## triclinic Na2Ca2HfH12Ir [P-1]
ML-r2SCAN meta-GGA results
estimated E_gap: 0.00 eV

## monoclinic Ca3Ga2O4 [Pm]
ML-r2SCAN meta-GGA results
estimated E_gap: 0.00 eV

## orthorhombic RuAl2Sn4 [Pmma]
ML-r2SCAN meta-GGA results
estimated E_gap: 0.00 eV

## monoclinic TlClBr2 [C2/m]
ML-r2SCAN+rVV10 results
estimated E_gap: 2.05 eV

## orthorhombic La2Mg8SiGe3 [Amm2]
ML-r2SCAN meta-GGA results
estimated E_gap: 0.00 eV

## triclinic Ba4CoIr3O12 [P-1]
ML-r2SCAN meta-GGA results
estimated E_gap: 0.05 eV

## tetragonal Mg4AuIn3 [P4/mmm]
ML-r2SCAN meta-GGA results
estimated E_gap: 0.00 eV

## hexagonal Zr3CoNiPtAl3 [P-6]
ML-r2SCAN meta-GGA results
estimated E_gap: 0.00 eV

## La8Y30In22Pb7 [P4/mmm]
ML-r2SCAN meta-GGA results
estimated E_gap: 0.00 eV

## monoclinic Rb14Li14Te14Pt3S9 [C2/m]
ML-r2SCAN+rVV10 results
estimated E_gap: 0.51 eV

## cubic CsBa7Sc4Nb4O24 [P-43m]
ML-r2SCAN meta-GGA results
estimated E_gap: 0.00 eV

## rhombohedral Ca2Cd2P2Se [R-3m]
ML-rev-vdW-DF2 results
estimated E_gap: 1.33 eV